These notes report only estimates from a machine-learned model of what the named methods would give, not calculations or measurements. Some random noise has been added.

Method: ML-estimated r2SCAN+rVV10; property: impurity-modified work of separation; structure: W(110) on IrO$_2$(100) (rutile structure) with O at a dose of 8.3e14 cm^-2 between them (remark: this method has passed no lab check, and failed one on pairs that react); value: 2.0 J m⁻².
For Pt(001) on RuO$_2$(101) (rutile structure) with P at a coverage of 0.75 ML between them (remark: this method has passed no lab check, and failed one on pairs that react), the ML-estimated r2SCAN+rVV10 work of separation (relaxed separated slabs minus the joined interface, per unit area, with the impurity on its preferred side) is 2.5 J m⁻².
Using ML-estimated r2SCAN+rVV10, we find that the relaxed separation work (lower of the values for leaving the impurity on the film or on the substrate) for the Al(111)/N-terminated Ti$_3$AlN(001) (antiperovskite structure) interface after the addition of 5.9e14 F atoms per square centimetre (remark: this method has passed no lab check, and failed one on pairs that react) is 0.9 J m⁻².
The ML-estimated DFT (r2SCAN) prediction for the work of adhesion (energy per area to part the interface into relaxed surfaces, leaving the impurity where the energy is lower) of Ba(110) bonded to Y-terminated YB$_2$(11$\bar{2}$1) (aluminium diboride structure) with 5.4 atoms/nm² of H in between (remark: not checked against measurements) is 1.07 J m⁻².
As for an interface holding an amount of S equivalent to 0.75 ML between Pd(111) and RuO$_2$(110) (rutile structure) (remark: this method has passed no lab check, and failed one on pairs that react), the relaxed separation work (lower of the values for leaving the impurity on the film or on the substrate) with ML-estimated r2SCAN+rVV10 comes out at 1.0 J m⁻².
The table lists the ML-estimated DFT (r2SCAN) relaxed work of separation (impurity left on the energetically preferred surface) for an interface holding F at an areal density of 9.6 nm^-2 between Bi(0001) and MoO$_2$($\bar{1}$01) (tugarinovite structure) (remark: not checked against measurements) as 0.5 J m⁻².
The table lists the ML-estimated DFT (r2SCAN) interfacial work of separation (both surfaces relaxed, impurity retained by the one that binds it more strongly) for Ni(001) deposited over B at a coverage of 0.33 ML on ZrO$_2$(101) (tetragonal zirconia structure) (remark: not checked against measurements) as about 1.2 J m⁻².
ML-estimated DFT (r2SCAN) puts the work of separation (relaxed separated slabs minus the joined interface, per unit area, with the impurity on its preferred side) for a film of Sn(100) on BaO(001) (rock salt structure) with 4.4 atoms of H per square nanometre at the interface (remark: not checked against measurements) at 0.7 J m⁻².
In the ML-estimated r2SCAN+rVV10 description of the Cu(001)/Pd$_2$Si(11$\bar{2}$1) (Fe2P structure) stack with H at 3.8 atoms per nm² between the layers (remark: this method has passed no lab check, and failed one on pairs that react), the relaxed adhesion energy (work per area to split the interface, minimized over which surface keeps the impurity) is 2.72 J m⁻².
The ML-estimated r2SCAN+rVV10 result for the relaxed work of separation (impurity left on the energetically preferred surface) of the Sb(0001)/LaPO$_4$(010) (monazite structure) stack with N at 0.38 monolayer coverage between the layers (remark: this method failed a lab check: a work of adhesion's change between two substrates) is 0.4 J m⁻².
The relaxed adhesion energy (work per area to split the interface, minimized over which surface keeps the impurity) for the interface between Sn(100) and OsB$_2$(210) (ruthenium diboride structure) containing N at a coverage of 0.17 ML (remark: this method has passed no lab check, and failed one on pairs that react), according to ML-estimated r2SCAN+rVV10, is 1.9 J m⁻².
ML-estimated DFT (r2SCAN) puts the separation energy per unit area (after relaxation, impurity kept on the side that minimizes the energy) for the interface between Ba(110) and Ta$_2$Si(112) (CuAl2 structure) containing Zr at an areal density of 11.4 nm^-2 (remark: not checked against measurements) at 1.36 J m⁻².
For Pd(111) in contact with HfO$_2$(111) (baddeleyite structure) across an interface containing Cr at a dose of 4.1e14 cm^-2 (remark: not checked against measurements), we find the ML-estimated DFT (r2SCAN) separation energy per unit area (after relaxation, impurity kept on the side that minimizes the energy) to be 0.98 J m⁻².
